crystal & space group & theory & estimated energy band gap [eV] \\
\hline
MgZnSnF6 & P312 & ML-HSE06 hybrid DFT & 5.03 \\
AlSiSe3 & R-3 & ML-HSE06+D3 & 2.71 \\
AgAuF6 & R-3 & ML-HSE06 hybrid DFT & 1.38 \\
Be2Si2AsP3 & C2 & ML-HSE06 hybrid DFT & 1.72 \\
Ba3Ca3Sb4O12 & P-4 & ML-HSE06 hybrid DFT & 3.31 \\
Y3Bi3Al2O12 & Ia-3d & ML-HSE06 hybrid DFT & 3.86 \\
Rb6TeSe2 & I-42d & ML-HSE06 hybrid DFT & 2.51 \\
NiTi3S6 & R-3 & ML-HSE06 hybrid DFT & 0.00 \\
Na2InAlS4 & Pc & ML-HSE06 hybrid DFT & 3.78 \\
Mg8Cd15MnSe16S8 & P1 & ML-HSEsol & 2.22 \\
ordered CdTe0.75Se0.25 & P4/mcc & ML-HSE06 hybrid DFT & 1.35 \\
Sr25Al2O28 & C2/m & ML-HSEsol & 4.32 \\
Cs5La4Pd4O16F & P-1 & ML-HSE06 hybrid DFT & 2.31 \\
BaAg2Te2 & Pnma & ML-HSE06 hybrid DFT & 1.48 \\
C8H18Cd2Br4F2O6 & P21/c & ML-HSE06 hybrid DFT & 5.17 \\
Bi2Ge3Te6 & P21 & ML-HSE06 hybrid DFT & 0.62 \\